This document contains no calculations or measurements, only machine-learned estimates of what each named method would give. Some random noise has been added.

What does estimated HSE06 give for the binding energy (drop in energy from two distant neutral defects to one neutral pair) of Y substituting for Sc adjacent to Ni on the Sc sublattice in Sc2O3 (Ia-3)? 0.30 eV.
System: a film of Ta(110) on wurtzite-type AlN(11-20) with an amount of C equivalent to 0.18 ML at the interface (remark: not checked against measurements); functional: estimated r2SCAN; relaxed work of separation (cost per unit area of detaching the film, with the impurity on the more favourable face): 1.9 J/m2.
Going by estimated HSE06, the pair binding energy for the nearest-neighbour configuration of substitutional Sr on the W site and a single F adatom in monolayer WSe2 (remark: all defects neutral) should be about 1.83 eV.
Method: estimated r2SCAN; property: segregation energy; structure: Sn on the Si sublattice at the interface of ZrGe2 (C49) on SiGe(110) (remark: an idealized interface); value: -0.52 eV.
For a system consisting of a pair of adjacent defects in zinc-blende GaAs comprising Bi occupying one As site and the Mn_Ga substitutional defect, the estimated HSE06 pair binding energy (energy of the isolated neutral defects minus that of the neutral pair) is 0.30 eV.
What does estimated HSE06 give for the binding energy of an interstitial Li atom and the B_i defect in adjacent positions in the rock-salt MgO lattice (remark: all defects neutral)? 1.9 eV.
At the estimated HSE06 level, the incremental interstitial binding energy for the F_i defect trapped by a single Zn2V defect in silicon (remark: all defects neutral) is 3.1 eV.
Question: For Cd(0001) on β-gallia-type Al2O3(100) with 10.2 atoms of B per square nanometre between them (remark: this method failed a lab check: a work of adhesion's change between two substrates), what is the work of separation (relaxed, with the impurity staying on whichever surface gives the lower energy) in estimated r2SCAN+rVV10? Answer: 0.5 J/m2.
With estimated HSE06, the neutral-pair binding energy (positive when the pair is more stable than its separate neutral parts) for substitutional H on the O site with one Zn atom in place of a host Ti atom as its nearest neighbour in rutile TiO2 is 1.28 eV.
Result for the Sb(0001)/Si-ended W5Si3-type W5Si3(110) boundary decorated with 1.75 ML of C (remark: this method has passed no lab check, and failed one on pairs that react), estimated r2SCAN+rVV10 level, relaxed interfacial work of separation: 0.6 J/m2.
Going by estimated HSE06, the binding energy (energy released when two neutral defects form a neutral pair) for the Ru-on-Si substitution next to Zr at a site normally held by Ge in SiGe should be 1.4 eV.
Within the estimated r2SCAN+rVV10 approximation, the work of adhesion (energy per area to part the interface into relaxed surfaces, leaving the impurity where the energy is lower) for Sb(0001)/Al2O3(0001) (corundum structure) with a sheet density of 1.0e15 F atoms per cm² between film and substrate (remark: this method failed a lab check: a work of adhesion's change between two substrates) takes the value 1.4 J/m².
The estimated r2SCAN number for the interface segregation energy (lowest-energy interface site minus semiconductor bulk site) of the YH2/Si(001) heterointerface hosting Bi on a host lattice site (remark: an idealized interface) is -1.27 eV.
This section concerns an interface holding F at a coverage of 0.25 ML between Ir(001) and Li2SiO3(100) (lithium metasilicate structure) (remark: this method failed a lab check: a work of adhesion's change between two substrates), whose interfacial work of separation (both surfaces relaxed, impurity retained by the one that binds it more strongly) in estimated r2SCAN+rVV10 is about 0.80 J/m2.
For a system consisting of Hf3Rh5 on Ge(001) with C substituting for Ge at the interface (remark: an idealized interface), the estimated r2SCAN bulk-to-interface segregation energy is -1.40 eV.
For the F interstitial at the plane of contact between Zr and Si(111) (remark: an idealized interface), the interface segregation energy (lowest-energy interface site minus semiconductor bulk site) expected from estimated r2SCAN is -2.8 eV.
